Approximate values from a learned model for real and hypothetical materials

When the HgMgTe (Hg content 31.25%)/CdMgTe (Cd content 75%) interface on CdTe(001) is calculated with ML-HSE06 + spin-orbit coupling (remark: this method failed a lab check), the hole barrier from Hg0.3125Mg0.6875Te into Cd0.75Mg0.25Te is -0.08 eV.
When Yb_{Pa} in O3PaYb in Pnma is calculated with ML-DD-RSH-CAM (remark: further charges may be stable), the (+1/0) thermodynamic transition level above the valence band edge is 0.71 eV.
We ran ML-DFT-r2SCAN on a (01-12)-oriented Al17Au3Mo4 surface in P-3m1 and found that its specific surface energy is 1.54 J/m^2.
We ran ML-DFT-r2SCAN on a dilute Sb solute in Mn in P4132 and found that its solution energy E_sol (elemental solute reference) is -0.15 eV.
We ran an ML model of a dielectric-dependent hybrid + spin-orbit coupling on the PbTiO3/PbHf0.25Ti0.75O3 interface on NdScO3(001) (remark: this method failed a lab check) and found that its hole barrier from PbTiO3 into PbHf0.25Ti0.75O3 is 0.13 eV.
When a trigonal MgBr2(0001)/cubic Pd16S7(110) stack is calculated with ML-r2SCAN+rVV10 (remark: this method failed a lab check), the work of separation is 0.43 J/m^2.
We ran ML-r2SCAN+U on O5SiVZn in P-1 and found that its predicted band gap is 1.12 eV.
We ran ML-r2SCAN+rVV10 on Ce6SbS12 in R-3 and found that its bulk modulus B is 67 GPa.
We ran ML-r2SCAN with HSE06 band edges on the Si(111)–Ti3Rh5 interface, with interfacial Zr (remark: this method failed a lab check) and found that its n-type Schottky barrier height is 0.51 eV.
When K3VO4 (tripotassium vanadate) in P2/m is calculated with ML-DFT-r2SCAN, the bulk modulus B is 34.3 GPa.
We ran an ML model of the study of adsorption in HSE06+D4 (starting from r2SCAN+rVV10's structures) on a (015)-oriented MgRh2 surface in Immm and found that its ΔE_ads(CO) at the HSE06-D4 level is -2.54 eV.
When Gd2Ir3Si5 in Pc is calculated with ML-DFT-r2SCAN, the plasma frequency ω_p is 2.33 eV.
When Ga_{B} in Sr2B2O5 (distrontium diborate) in Ima2 is calculated with an ML model of the study of a defect (r2SCAN, against HSE06's band edges, with one trapped carrier's self-interaction removed) (remark: further charges may be stable), the E_form (mid-gap Fermi level, growth conditions favoring the defect) is 0.84 eV.
When SrSnO3/Ba0.5Pb0.5ZrO3 on CaZrO3(001) is calculated with an ML model of a dielectric-dependent hybrid + spin-orbit coupling (remark: this method failed a lab check), the electron barrier from SrSnO3 into Ba0.5Pb0.5ZrO3 is 0.91 eV.
We ran ML-DFT-r2SCAN on CaMgRhIn3 in P-3 and found that its predicted band gap is 0.00 eV.
We ran ML-DFT-HSE06 on In2TeO6 (indium tellurate) in P42/mnm and found that its high-frequency dielectric constant is 3.90.
When Cu2S4ZnZr in P21 is calculated with ML-DFT-HSE06, the high-frequency dielectric constant is 6.63.
When Al4Fe4O15Sb2 in P63cm is calculated with ML-r2SCAN+U, the shear modulus G is 64 GPa.
We ran ML-DFT-r2SCAN on Be2P2Ra in I23 and found that its shear modulus G is 41.4 GPa.
When Sr6Hf4Ti5O24 in P-3 is calculated with ML-r2SCAN+rVV10, the predicted band gap is 2.89 eV.
When Ba2CuO13Si5 in C2/c is calculated with ML-DFT-HSE06, the static dielectric constant κ is 7.3.
We ran ML-r2SCAN+rVV10 on In3IrO12Sc3 in P-4m2 and found that its electron effective mass is 2.9 m_e.
We ran ML-DFT-r2SCAN on AcH(CN2) in P21/m and found that its valence-band hole effective mass is 1.35 m_e.
When CMo2S2 in R-3m is calculated with ML-PBEsol + spin-orbit coupling, the intrinsic resistivity at 300 K is 41.6 μΩ-cm.
We ran ML-r2SCAN+rVV10 on a hexagonal Ti2AlN(0001)/monoclinic ZrS3(001) stack (remark: this method failed a lab check) and found that its work of separation is 3.95 J/m^2.
When the interface between a-La0.5Ti0.5O1.27N0.32 and Si is calculated with ML-r2SCAN with hybrid band edges (remark: a learned potential made the glass; this method failed a lab check), the ΔE_c (La0.5Ti0.5O1.27N0.32 relative to Si) is 0.95 eV.
When KNaAl2Ti4O12 in P21/m is calculated with ML-DFT-r2SCAN, the shear modulus G is 40.8 GPa.
When AgGaS3Zr in Cmcm is calculated with ML-DFT-r2SCAN, the high-frequency dielectric constant is 11.8.
We ran ML-HSE06 + spin-orbit coupling on the Ge/ZnS0.6875Se0.125Te0.1875 interface on GaAs(110) (remark: this method failed a lab check) and found that its hole barrier from Ge into ZnS0.6875Se0.125Te0.1875 is 1.43 eV.
We ran ML-r2SCAN+U on the (100) surface of GaPO4 in I41md and found that its specific surface energy is 0.54 J/m^2.
When a (11-2)-oriented Cu3O5Zn2 surface in C2 is calculated with ML-DFT-r2SCAN, the specific surface energy is 1.04 J/m^2.
When the Sc(10-10)–1L MoSi2N4 interface is calculated with ML-r2SCAN+rVV10 with HSE06 band edges (remark: this method failed a lab check), the n-type Schottky barrier height is -0.13 eV.